{"compound": "Pr3Si2S8I", "space_group": "C2/c", "method": "ML-HSE06", "remark": "4f levels left out", "estimated energy band gap [eV]": 3.48}
{"compound": "LaThTe6", "space_group": "Amm2", "method": "ML-HSE06", "estimated energy band gap [eV]": 0.00}
{"compound": "monoclinic Sc₁₀Ge₂O₁₉", "space_group": "Pm", "method": "ML-HSE06", "estimated energy band gap [eV]": 4.82}
{"compound": "AgMn2AlS4", "space_group": "I-42m", "method": "ML-GW (G₀W₀@r2SCAN)", "estimated energy band gap [eV]": 3.25}